crystal	space group	theory	energy of the lowest plasmon mode [eV]
Cu3NbZr4	#123	ML-DFT-r2SCAN	15.1
Cu6Ga6GeMoW2	#6	ML-DFT-r2SCAN	17.1
AgBaGaSr	#160	ML-r2SCAN+rVV10	7.8
La3RhPt2In3	P-62m	ML-DFT-r2SCAN	12.4
Bi2Si6Sn	#38	ML-r2SCAN+rVV10	16.2
Au29Sc7Sn3Sr3	#221	ML-DFT-r2SCAN	10.8
Ca2Ge3Ir4Mo	#215	ML-DFT-r2SCAN	16.9
Zn4Al11	P-1	ML-DFT-r2SCAN	15.2